| Crystal | Theory | Remark | Result |
|---|---|---|---|
| Ge–Sb–S glass (15 at.% Ge, 18 at.% Sb and 67 at.% S) | ML-HSE06 | a learned potential made the glass | predicted gap without tail states 2.72 eV |
| Ge–Si–As–S glass (22 at.% Ge, 17 at.% Si, 35 at.% As and 26 at.% S) | ML-r²SCAN+D3 | a learned potential made the glass | predicted gap without tail states 1.51 eV |
| Ga–Si–As–S glass (18 at.% Ga, 8 at.% Si, 36 at.% As and 38 at.% S) | ML-r²SCAN+D3 | a learned potential made the glass | predicted gap without tail states 1.73 eV |
| Ga–As–Se glass (11 at.% Ga, 4 at.% As and 85 at.% Se) | ML-HSE06 | a learned potential made the glass | predicted gap without tail states 1.93 eV |
| silicon yttrium oxynitride glass (Si₀.₈₇Y₀.₁₃O₁.₇₃₉N₀.₁₃₁) | ML-HSE06 | a learned potential made the glass | predicted gap with tail states 5.20 eV |
| amorphous Ti55Al45 oxide | ML-r2SCAN | a learned potential made the glass | predicted gap with tail states 2.93 eV |
| Si–Te–Se glass (10 at.% Si, 13 at.% Te and 77 at.% Se) | ML-HSE06 | a learned potential made the glass | predicted gap without tail states 1.99 eV |
| Ga–As–Te glass (15 at.% Ga, 63 at.% As and 22 at.% Te) | ML-r²SCAN+D3 | a learned potential made the glass | predicted gap without tail states 1.22 eV |
| Ge–Si–S glass (25 at.% Ge, 40 at.% Si and 35 at.% S) | ML-HSE06 | a learned potential made the glass | predicted gap without tail states 2.02 eV |
| silicon lanthanum oxynitride glass (Si₀.₈La₀.₂O₁.₅₇₇N₀.₂₁₅) | ML-r2SCAN | a learned potential made the glass | predicted gap with tail states 3.73 eV |
| amorphous Si17Ge12Se55S16 | ML-r²SCAN+D3 | a learned potential made the glass | predicted gap without tail states 2.06 eV |
| amorphous Y65Mg23Si7Ta5 oxide | ML-HSE06 | a learned potential made the glass | predicted gap with tail states 4.96 eV |
| Ge–Si–As–Te–Se glass (18 at.% Ge, 4 at.% Si, 27 at.% As, 37 at.% Te and 14 at.% Se) | ML-HSE06 | a learned potential made the glass | predicted gap without tail states 1.53 eV |
| gallium magnesium oxynitride glass (Ga₀.₇₇Mg₀.₂₃O₁.₀₀₇N₀.₂₅₂) | ML-HSE06 | a learned potential made the glass | predicted gap with tail states 3.37 eV |
| As–Te–Se glass (28 at.% As, 66 at.% Te and 6 at.% Se) | ML-HSE06 | a learned potential made the glass | predicted gap without tail states 1.30 eV |
| amorphous Y58Sb27Al15 oxide | ML-r2SCAN | a learned potential made the glass | predicted gap with tail states 3.55 eV |